Estimates from a network trained on simulations for materials that may not exist (not first-principles results):

Calculations on Nb8V2W in C2/m with ML-DFT (r2SCAN) yield a stiffness coefficient c33 of 238 GPa.

Calculations on Au1 Cu3 In3 O9 Pr1 in R-3 with ML-DFT (r2SCAN) yield a stiffness coefficient c33 of 258 GPa.

With ML-DFT (r2SCAN), we obtain for Ag4 F15 La1 Na2 Y2 in R-3m a stiffness coefficient c33 of 91 GPa.

With ML-DFT (r2SCAN), we obtain for Ca1 La2 Zn9 in R-3m a stiffness coefficient c33 of 102 GPa.

Calculations on Au2 Si3 Y3 in Cmcm with ML-DFT (r2SCAN) yield a stiffness coefficient c33 of 178 GPa.

With ML-r2SCAN and HSE06, we obtain for Ni1 O6 S2 in R3 a stiffness coefficient c33 of 47 GPa.

With ML-DFT (r2SCAN), we obtain for Mg1 Pd8 in I4/mmm a stiffness coefficient c33 of 203 GPa.

With ML-DFT (r2SCAN), we obtain for Sr8Zr15MnZn7N31 in P-1 a stiffness coefficient c33 of 262 GPa.

Calculations on Cu1 Pd3 Ru2 in P4/mmm with ML-DFT (r2SCAN) yield a stiffness coefficient c33 of 288 GPa.

Calculations on MgAl4 in I4/m with ML-DFT (r2SCAN) yield a stiffness coefficient c33 of 126 GPa.

With ML-DFT (r2SCAN), we obtain for Nb1 Rh15 Sb12 Ta2 in P-1 a stiffness coefficient c33 of 237 GPa.

With ML-DFT (r2SCAN), we obtain for MnIr2Au in P4/mmm a stiffness coefficient c33 of 282 GPa.

Calculations on Sc3Ga2Al7 in R-3m with ML-DFT (r2SCAN) yield a stiffness coefficient c33 of 174 GPa.

With ML-DFT (r2SCAN), we obtain for Ga2 Hf2 Sm1 in I4/mmm a stiffness coefficient c33 of 167 GPa.

Calculations on Ga1 N2 Pt1 Sc4 in P-6m2 with ML-DFT (r2SCAN) yield a stiffness coefficient c33 of 252 GPa.

With ML-r2SCAN+rVV10, we obtain for As4 Ba15 Ge2 Hf4 Pt2 in Cmc21 a stiffness coefficient c33 of 45 GPa.

With ML-r2SCAN+rVV10, we obtain for B2 Br2 Fe1 Ge12 H10 O6 in P21/c a stiffness coefficient c33 of 33 GPa.

Calculations on Co1 Ga3 Nd8 in P63mc with ML-DFT (r2SCAN) yield a stiffness coefficient c33 of 73 GPa.

Calculations on Pd1 Pt2 Ti3 in Cmmm with ML-DFT (r2SCAN) yield a stiffness coefficient c33 of 314 GPa.

With ML-DFT (r2SCAN), we obtain for Ge1 V11 Zr4 in Pmmn a stiffness coefficient c33 of 176 GPa.

With ML-DFT (r2SCAN), we obtain for F1 Na3 O4 Se1 in P4/nmm a stiffness coefficient c33 of 79 GPa.

Calculations on Bi2 Ca1 Sr1 Zn1 in Cmc21 with ML-r2SCAN+rVV10 and r2SCAN yield a stiffness coefficient c33 of 55 GPa.

Calculations on Bi1 Cd4 Sb5 in I4/mmm with ML-r2SCAN+rVV10 yield a stiffness coefficient c33 of 89 GPa.

With ML-DFT (r2SCAN), we obtain for Bi1 Gd1 Ti1 in I4/mmm a stiffness coefficient c33 of 130 GPa.